Estimated by a model fitted to DFT

sphalerite-type cadmium(II) telluride, Cd monovacancy neighboring a C interstitial | ML-HSE06 | pairing energy for Fermi energy at mid-gap (energy released on pairing): 1.38 eV
zinc-blende SiGe, Sc on the Si site neighboring a Fe interstitial, ordered alloy | surrogate HSE06 (remark: shallow levels aren't counted) | (+/0) CTL above the VBM: 0.02 eV